Estimates from a network trained on simulations (not simulated directly):

Calculations on an Al atom occupying a Ti lattice site in In2Ti2O7 (C2/m, no. 12) with ML-r2SCAN with HSE06 band edges (remark: further charges may be stable) yield a (+1/0) level relative to the valence band maximum of 1.0 eV. With ML-r2SCAN with HSE06 band edges, we obtain for a N atom occupying an O lattice site in YScO3 (Ibca, no. 73) (remark: further charges may be stable) a (+1/0) level relative to the valence band maximum of 2.0 eV. Calculations on a Br atom occupying a S lattice site in Ba3TiS5 (I4/mcm, no. 140) with ML-HSE (remark: further charges may be stable) yield a (+1/0) level relative to the valence band maximum of 2.1 eV. With ML-r2SCAN with HSE06 band edges, we obtain for S vacancy in Sr6SeS5 (C2/m) (remark: further charges may be stable) a (+1/0) level relative to the valence band maximum of 2.9 eV. Calculations on an I atom occupying a Se lattice site in GaSe (P63/mmc, no. 194) with ML-r2SCAN+rVV10 with HSE06 band edges (remark: further charges may be stable) yield a (+1/0) level relative to the valence band maximum of 1.3 eV. Calculations on an O-site vacancy in Zn3MoO6 (P31m, no. 157) with ML-PBE0 (remark: further charges may be stable) yield a (+1/0) level relative to the valence band maximum of 3.6 eV. With ML-HSE, we obtain for Ag on the Mg site in La6Mg8InAgTe19 (P213, no. 198) (remark: further charges may be stable) a (+1/0) level relative to the valence band maximum of 0.2 eV. Calculations on H in an interstitial position in PdP2 (I41/a, no. 88) with ML-HSE (remark: further charges may be stable) yield a (+1/0) level relative to the valence band maximum of 1.0 eV. With ML-HSE, we obtain for the O self-interstitial in La2Ni2O5 (C2/c, no. 15) (remark: further charges may be stable) a (+1/0) level relative to the valence band maximum of 0.4 eV. With ML-DD-RSH-CAM, we obtain for an O-site vacancy in YNbO4 (I41/a, no. 88) (remark: further charges may be stable) a (+1/0) level relative to the valence band maximum of 4.9 eV. With ML-r2SCAN with HSE06 band edges, we obtain for Nb on Ti's site in CaTi2O5 (Pbam) (remark: further charges may be stable) a (+1/0) level relative to the valence band maximum of 3.8 eV. With ML-r2SCAN with HSE06 band edges, we obtain for a W atom occupying a Mo lattice site in SmMo2SbO9 (C2/c, no. 15) (remark: further charges may be stable; 4f levels left out) a (+1/0) level relative to the valence band maximum of 0.9 eV. With ML-HSE, we obtain for O on P's site in Ag3Sn2Ge3P6 (I-43m) (remark: further charges may be stable) a (+1/0) level relative to the valence band maximum of 0.2 eV. With ML-r2SCAN+rVV10 with HSE06 band edges, we obtain for an O atom occupying a Cl lattice site in ordered MgBr0.5Cl1.5 (R-3m, no. 166) (remark: further charges may be stable) a (+1/0) level relative to the valence band maximum of 1.3 eV. Calculations on a Si atom occupying an Al lattice site in sodalite-type Ca4Al6O13 with ML-DD-RSH-CAM (remark: further charges may be stable) yield a (+1/0) level relative to the valence band maximum of 7.6 eV. Calculations on a Co atom occupying a La lattice site in La3CuSiS7 (P63, no. 173) with ML-DD-RSH-CAM (remark: further charges may be stable) yield a (+1/0) level relative to the valence band maximum of 0.0 eV. Calculations on an Al-site vacancy in AlSiS3 (R-3, no. 148) with ML-r2SCAN with HSE06 band edges (remark: further charges may be stable) yield a (+1/0) level relative to the valence band maximum of 0.8 eV. Calculations on interstitial H in CuSc3O6 (Imma) with ML-DD-RSH-CAM (remark: further charges may be stable) yield a (+1/0) level relative to the valence band maximum of 1.7 eV. Calculations on an Al atom occupying a Ti lattice site in TiO2 (P3221, no. 154) with ML-DD-RSH-CAM (remark: further charges may be stable) yield a (+1/0) level relative to the valence band maximum of 1.8 eV. With ML-DD-RSH-CAM, we obtain for a Mg atom occupying a Cu lattice site in enargite-type Cu3PSe4 (remark: further charges may be stable) a (+1/0) level relative to the valence band maximum of 1.3 eV. With ML-HSE, we obtain for an Y atom occupying a Cd lattice site in Mg2Cd3TeS4 (I-4m2, no. 119) (remark: further charges may be stable) a (+1/0) level relative to the valence band maximum of 1.7 eV. With ML-HSE, we obtain for a Sb-site vacancy in ordered In0.875Al0.125Sb (F-43m, no. 216) (remark: further charges may be stable) a (+1/0) level relative to the valence band maximum of 0.5 eV. With ML-HSE, we obtain for a Sb atom occupying a Ge lattice site in Be2Ge2As3P (C2, no. 5) (remark: further charges may be stable) a (+1/0) level relative to the valence band maximum of 1.2 eV. With ML-HSE, we obtain for interstitial N in Ca3AlN3 (P21/c) (remark: further charges may be stable) a (+1/0) level relative to the valence band maximum of 1.0 eV.